Estimated by a model fitted to DFT

formula, functional, remark, work of separation [J/m²]
P-62m Pt2Ge(11-21) on Pm-3m Sc3InN(110), ML-predicted r2SCAN+rVV10, -, 3.29
Mo₃B₂ (100) on a GaSb (110) substrate, ML-predicted r2SCAN+rVV10, this method failed a lab check: work of separation, 2.58
HgIn (101̄4) on an AlN (0001)B substrate, ML-predicted r2SCAN+rVV10, this method failed a lab check: work of separation, 1.36
PtTe₂ (0001) on a Ca₄Bi₂O (001) substrate, ML-predicted r2SCAN+rVV10, this method failed a lab check: work of separation, 0.54
Fm-3m Rh(111) on P63/mmc V2GaC(0001), ML-predicted r2SCAN+rVV10, -, 6.29
Pt (100) on a ZrAl₃ (001) substrate, ML-predicted r2SCAN+rVV10, -, 6.56
TiN(001) on HfSi2(111) (C49 structure), ML-predicted r2SCAN+rVV10, "this method has passed no lab check, and failed one on pairs that react", 1.56
hexagonal NbN (101̄0) on a SrGa₄ (101) substrate, ML-predicted r2SCAN+rVV10, -, 1.32
Nb₂GaC (0001) on an Ag₂BaSnS₄ (010) substrate, ML-predicted r2SCAN+rVV10, this method failed a lab check: work of separation, 2.94
PdCoO₂ (0001) on a Ga₃PO₇ (112̄0) substrate, ML-predicted r2SCAN+rVV10, this method failed a lab check: work of separation, 2.73
Rh (110) on an Au (100) substrate, ML-predicted r2SCAN+rVV10, -, 3.27
SrO (100) on an InBr (010) substrate, ML-predicted r2SCAN+rVV10, -, 0.41